Approximate values: calculated results with some random noise added.

For a defect pair of hydrogen at an interstitial site and a fluorine-for-oxygen substitution (H_{i}–F_{O}) in monoclinic ZrO2, the metastable (+/0) level's depth below the conduction band minimum expected from approximate DFT-HSE06 is about 2.26 eV.
Based on approximate DFT-r2SCAN, the E_bind (C_{B}^{-} + S_{N}^{+} -> (C_{B}-S_{N})^{0}, positive means attraction) for C on B's site next to S on N's site in BN (F-43m) (remark: C_B–S_N(0) can rearrange into a lower defect; C_B–S_N can rearrange into a lower defect) is estimated at about 1.78 eV.
With approximate DFT-HSE06, the interfacial segregation energy relative to bulk GaN for In0.25Ga0.75N on GaN(0001) with Cu incorporated interstitially at the interface (incorporated dose: 2.85x10^14 at/cm2) is about -0.4 eV.
For interstitial argon (Ar_{i}) diffusion in zircon-type ZrSiO4 (q = 0) (remark: In r2SCAN a form with the displaced host atom further from the guest, or the host further rearranged, lies up to 0.2 eV below the lowest compact form), the upper bound to the energy barrier for migration in three dimensions expected from approximate DFT-r2SCAN is 2.3 eV.
